# Neural-network predictions for known or invented materials (not simulated directly)

Calculations on ScInTe2 (I-4m2) with ML-r2SCAN+rVV10 yield an estimated energy gap of 0.0 eV.